the orthorhombic inverse perovskite Sr3SiO(010)/cubic BaF2(111) heterojunction was studied in ML-r2SCAN+rVV10 with HSE06 band edges, where its CBM of Sr3SiO relative to BaF2 equals -0.74 eV.

Within ML-r2SCAN+rVV10 with HSE06 band edges, the zinc-blende AgI(110)/low-BaSi2O5(100) heterojunction is found to have a CBM of AgI relative to BaSi2O5 of -3.06 eV.